Rough figures, taken from calculations and perturbed at random

bixbyite Y2O3, O vacancy immediately neighbouring a single Y vacancy; approximate HSE06; binding energy of the neutral pair: 6.51 eV
orthorhombic YF3, Ga in interstitial configuration in charge state +1; approximate r2SCAN; migration barrier (along [0 1 0]): 0.79 eV
θ-Al2O3 in C2/m, F_O-Hf_Al pair; approximate HSE06; binding energy (positive if they attract) (F_O(0) + Hf_Al(-1) → F_O–Hf_Al(-1)): 1.93 eV
monoclinic HfO2 in P21/c, In substituting for Hf paired with the Y_Hf substitutional defect at nearest-neighbour distance; approximate HSE06 (remark: the host may rearrange around In_Hf–Y_Hf(0)); binding energy of the complex formed via In_Hf(0) + Y_Hf(0) → In_Hf–Y_Hf(0): 1.23 eV